Surrogate-model predictions

{"formula": "LiTl(110) covered by Pd20Te7(11-20)", "xc": "estimated r2SCAN+rVV10", "work of separation per unit area [J/m2]": 1.93}
{"formula": "V3Sb(100) covered by ZrC(100)", "xc": "estimated r2SCAN+rVV10", "work of separation per unit area [J/m2]": 3.51}
{"formula": "C2/c ZrMo2O8(001) on P21/c Ca3WO6(10-1)", "xc": "estimated r2SCAN+rVV10", "work of separation per unit area [J/m2]": 1.46}
{"formula": "Mo3Si(111) covered by Ti2Se(010)", "xc": "estimated r2SCAN+rVV10", "work of separation per unit area [J/m2]": 3.86}
{"formula": "Nb5Se4(100) covered by Cu6Sn5(100)", "xc": "estimated r2SCAN+rVV10", "work of separation per unit area [J/m2]": 0.83}
{"formula": "ZnAs2(100) covered by Ti2GaC(0001)", "xc": "estimated r2SCAN+rVV10", "remark": "this method failed a lab check: work of separation", "work of separation per unit area [J/m2]": 2.51}
{"formula": "Ba2ZrS4(001) covered by MnPt(001)", "xc": "estimated r2SCAN+rVV10", "remark": "this method failed a lab check: work of separation", "work of separation per unit area [J/m2]": 1.23}
{"formula": "Y5Si3(10-10) covered by TiN(100)", "xc": "estimated r2SCAN+rVV10", "work of separation per unit area [J/m2]": 1.68}
{"formula": "Cu2O(110) covered by Si2CN4(100)", "xc": "estimated r2SCAN+rVV10", "work of separation per unit area [J/m2]": 1}
{"formula": "Pnma SrHfO3(001) on F-43m GaAs(100)", "xc": "estimated r2SCAN+rVV10", "work of separation per unit area [J/m2]": 1.03}
{"formula": "Pbcn W2C(010) on C2/m MgV2O6(001)", "xc": "estimated r2SCAN+rVV10", "remark": "this method failed a lab check: work of separation", "work of separation per unit area [J/m2]": 2.47}
{"formula": "Li2CeN2(0001) covered by Zr2Se(010)", "xc": "estimated r2SCAN+rVV10", "remark": "this method failed a lab check: work of separation", "work of separation per unit area [J/m2]": 1.63}